Estimates for ideal, clean interfaces

[estimated r²SCAN+rVV10] V3B4(001) on top of LiZn(100): work of separation per unit area = 3.5 J m⁻²
[estimated r²SCAN+rVV10] Ta2B(001) on top of SrTl(100): work of separation per unit area = 2.5 J m⁻²
[estimated r²SCAN+rVV10] Tc(10-11) on top of PbBr2(001) (remark: this method failed a lab check: work of separation): work of separation per unit area = 1.1 J m⁻²
[estimated r²SCAN+rVV10] ScNi2(111) on top of cubic CdSe(110) (remark: this method failed a lab check: work of separation): work of separation per unit area = 2.1 J m⁻²